Machine-learning estimates, not calculations

LaPO4(001) covered by CuZn(110) was studied in surrogate r2SCAN+rVV10 (remark: this method failed a lab check: a work of adhesion's change between two substrates), where its W_sep equals 0.63 J m-2.

a Fm-3m NdSb(100)/I4/mmm ZrH2(101) junction was studied in surrogate r2SCAN+rVV10, where its W_sep equals 1.23 J m-2.

a R-3c Zr3O(10-11)/I4/mcm Cr5B3(101) junction was studied in surrogate r2SCAN+rVV10, where its W_sep equals 5.2 J m-2.

Within surrogate r2SCAN+rVV10, Mo5Si3(101) covered by Cd(0001) (remark: this method has passed no lab check, and failed one on pairs that react) is found to have a W_sep of 2.17 J m-2.

P21/c LaTaO4(100) on R-3m NaScO2(0001) was studied in surrogate r2SCAN+rVV10, where its W_sep equals 1.28 J m-2.

a P63/mmc Ti2GaN(0001)/P63/mmc Co(10-11) junction was studied in surrogate r2SCAN+rVV10, where its W_sep equals 5.32 J m-2.

Within surrogate r2SCAN+rVV10, Fm-3m Fe3Si(110) on Pna21 MgGeN2(010) (remark: this method failed a lab check: work of separation) is found to have a W_sep of 2.4 J m-2.

Within surrogate r2SCAN+rVV10, a R-3m RbTbS2(10-14)/Fm-3m K2Te(110) junction is found to have a W_sep of 0.34 J m-2.

Ta-terminated ε-TaN-structured TaN(0001) covered by Al(001) was studied in surrogate r2SCAN+rVV10 (remark: this method has passed no lab check, and failed one on pairs that react), where its W_sep equals 4.39 J m-2.

an I4/mcm Nb5Si3(100)/I4/mcm Fe2B(001) junction was studied in surrogate r2SCAN+rVV10, where its W_sep equals 4.44 J m-2.

Within surrogate r2SCAN+rVV10, an I4/m Hf5Te4(100)/Fm-3m Au(111) junction is found to have a W_sep of 1.51 J m-2.

P4/mmm FePt(101) on Pm-3m MgAu(111) was studied in surrogate r2SCAN+rVV10, where its W_sep equals 2.56 J m-2.

a Pnma Nb2C(201)/Pm-3m TiRu(100) junction was studied in surrogate r2SCAN+rVV10, where its W_sep equals 5.23 J m-2.

Al-terminated Ti2AlN(0001) covered by Na(110) was studied in surrogate r2SCAN+rVV10 (remark: this method has passed no lab check, and failed one on pairs that react), where its W_sep equals 0.92 J m-2.

Within surrogate r2SCAN+rVV10, Li(110) on Ga2O3(11−20) (corundum structure) (remark: this method failed a lab check: a work of adhesion's change between two substrates) is found to have a W_sep of 2.48 J m-2.

an I41/amd Zr9S2(001)/Fm-3m LaSe(100) junction was studied in surrogate r2SCAN+rVV10, where its W_sep equals 1.6 J m-2.

Fm-3m TiC(100) on P42/mnm MgTa2O6(100) was studied in surrogate r2SCAN+rVV10 (remark: this method failed a lab check: work of separation), where its W_sep equals 1.3 J m-2.

a P63/mmc AuSn(0001)/R-3m Sr2NBr(0001) junction was studied in surrogate r2SCAN+rVV10 (remark: this method failed a lab check: work of separation), where its W_sep equals 0.44 J m-2.

a P63/mmc NiSb(10-10)/Fd-3m MgIn2S4(100) junction was studied in surrogate r2SCAN+rVV10 (remark: this method failed a lab check: work of separation), where its W_sep equals 0.54 J m-2.

P6422 TaSi2(0001) on I4/mmm Ba2ZnN2(101) was studied in surrogate r2SCAN+rVV10 (remark: this method failed a lab check: work of separation), where its W_sep equals 1.15 J m-2.

Within surrogate r2SCAN+rVV10, Fm-3m Pd(110) on I-43m Li3NbO4(110) (remark: this method failed a lab check: work of separation) is found to have a W_sep of 0.95 J m-2.

a Pbcn Rh2O3(100)/P4mm BaTiO3(110) junction was studied in surrogate r2SCAN+rVV10, where its W_sep equals 1.47 J m-2.

Within surrogate r2SCAN+rVV10, a Fm-3m HfC(100)/R-3 SbI3(10-11) junction (remark: this method failed a lab check: work of separation) is found to have a W_sep of 0.57 J m-2.

an I4/mcm W5Si3(110)/Pnma Pt3Ge2(100) junction was studied in surrogate r2SCAN+rVV10, where its W_sep equals 4.19 J m-2.